# ML estimates for known or invented materials

Q: What does ML-r²SCAN+rVV10 give for MgS(100) (Fm-3m) grown on SrSe(100) (Fm-3m)?
A: The minimum distance across the interface d_min is 2.80 Å.